crystal, space group, system, method, remark, result
KNiUTe₃, "Cmcm, #63", -, ML-r²SCAN+rVV10, -, free-carrier plasma frequency 1.40 eV
rhombohedral Ba4Sr6Ca9Te3O28, R3m, "Au substituting for Te, at the defect's most favorable μ limit", ML-r²SCAN with HSE06 band edges, further charges may be stable, defect formation energy at mid-gap 2.65 eV
Rh7O2, P-31m, -, ML-DFT-r2SCAN, -, free-carrier plasma frequency 4.70 eV
amorphous Si30Ge14Te22Se34, -, -, ML-DFT-r2SCAN, a learned potential made the glass, low-frequency dielectric constant 10.0